Crystal	Symmetry	Case	Method	Remark	Result
ScCr3N4	Cmmm, no. 65	pair of Sc_Cr and Cr_Sc antisite defects, charge: 0	ML-r2SCAN	-	formation energy of a close antisite pair 0.26 eV
Ta2CrWO11	Pnma, no. 62	P-for-Cr substitution	ML-r2SCAN with HSE06 band edges	further charges may be stable	(0/−) acceptor level above the valence band 1.30 eV